A fitted model's guesses for materials that may not exist:

With ML-r2SCAN on a learned potential's paths, we obtain for Al migration by the vacancy mechanism in FeAl2 (space group I4/mcm) (path: the easiest) a diffusion energy barrier of 0.4 eV.
Calculations on non-crystalline 67SnO2–29.9ZnO–3.1In2O3 (mol%) with ML-r2SCAN meta-GGA (remark: a learned potential made the glass) yield a DC dielectric constant of 15.
With ML-r2SCAN+rVV10, we obtain for bilayer PdSeS (remark: this method failed a lab check) an interfacial work of separation of 0.41 J/m^2.
Calculations on Ta2Se deposited on boron phosphide (001) with ML-r2SCAN with HSE06 band edges (remark: this method failed a lab check) yield an E_c − E_F at the interface of 1.0 eV.
With ML-r2SCAN+rVV10, we obtain for non-crystalline 64.6HfO2–21.5Nb2O5–5.1Al2O3–8.9TiO2 (mol%) (remark: a learned potential made the glass) a density (d) of 6.8 g/cm^3.
Calculations on non-crystalline Ge34Te40S26 with ML-r2SCAN+rVV10 (remark: a learned potential made the glass) yield an energy of formation of -0.1 eV/atom.
Calculations on S/Si0.78125Ge0.1875Sn0.03125 on ZnS0.5Se0.5(110) with ML-HSE06 with spin–orbit coupling (remark: this method failed a lab check) yield an E_v(S) - E_v(Si0.78125Ge0.1875Sn0.03125) of -1.0 eV.
Calculations on non-crystalline 51.7GeO2–33.3SiO2–14.9La2O3 (mol%) with an ML model of a learned potential yield a mass per unit volume of 4.0 g/cm^3.
Calculations on a neutral S vacancy in CsAuS2 (space group P4/mbm) (S-rich) with ML-r2SCAN+rVV10 yield a formation enthalpy of 1.7 eV.
With ML-r2SCAN meta-GGA, we obtain for the (111) surface of GdRh2 (space group Fd-3m) an E_vac − E_F of 3.0 eV.
With ML-HSE06 hybrid DFT, we obtain for RbBaPaS4 (space group I4mm) an electronic contribution to the dielectric constant of 4.9.
With ML-r2SCAN with HSE06 band edges, we obtain for Er on Hg's site in HgCd2O3 (space group R-3m) (remark: further charges may be stable; 4f levels left out) a (0/1+) level relative to the valence band maximum of 1.2 eV.
Calculations on phosphorus in hexagonal close-packed cobalt at 600 K with ML-r2SCAN meta-GGA yield a grain-boundary segregation free energy ΔG_seg of -0.8 eV.
Calculations on YPt2ZnGa2 (space group P4/mmm) with ML-r2SCAN meta-GGA yield a ΔE_f of -0.8 eV/atom.
With ML-r2SCAN meta-GGA, we obtain for Na5YW4O16 (space group I41/a) a hole effective mass of 13 m0.
Calculations on the GaAsSb (Sb fraction 0.25)/InAlAs (In fraction 0.1875) interface grown on GaAs0.5Sb0.5(001) with ML-HSE06 with spin–orbit coupling (remark: this method failed a lab check) yield an E_c(In0.1875Al0.8125As) - E_c(GaAs0.75Sb0.25) of 0.5 eV.
With ML-r2SCAN+rVV10, we obtain for the rhodium (111)/strontium fluoride (110) interface (remark: this method failed a lab check) an ideal work of separation (W_sep) of 0.6 J/m^2.
With ML-HSE06 hybrid DFT, we obtain for non-crystalline 61.1SiO2–19.8Al2O3–19.2TiO2 (mol%) (remark: a learned potential made the glass) a predicted electronic gap counting tail states of 4.5 eV.
With ML-r2SCAN meta-GGA, we obtain for a single tin impurity atom in hexagonal zirconium (space group P6/mmm) a dissolution energy from the elemental solute of -1.2 eV.
With ML-HSE06 hybrid DFT, we obtain for the (10-11) surface plane of trigonal Na2ThF6 (space group P321) (from the bulk band edges) an E_vac − E_VBM of 10.7 eV.
With ML-r2SCAN with HSE06's shift, we obtain for amorphous Te64Ba27Ti9 oxide (remark: a learned potential made the glass; this method failed a lab check) a predicted E_Tauc of 3.8 eV.
With ML-r2SCAN and r2SCAN+rVV10, we obtain for monoclinic Rb3Ce2ScS6 (space group C2/m) a static k value of 12.
With ML-HSE06 hybrid DFT, we obtain for Zn on In's site in Ag2InAlTe4 (space group I-4) (remark: further charges may be stable) a (1-/0) level relative to the valence band maximum of 0.0 eV.
Calculations on the aluminum phosphide/AlAsP (P fraction 0.8125) interface grown on AlP(001) with ML-HSE06 with spin–orbit coupling (remark: this method failed a lab check) yield an E_c(AlAs0.1875P0.8125) - E_c(AlP) of 0.0 eV.